Compound  Functional  Remark  Energy of formation from the elements [eV/atom]
glassy Sc$_{47}$H$_{53}$ (mass density 2.115 g cm⁻³)  ML-r2SCAN+rVV10  a learned potential made the glass  -0.6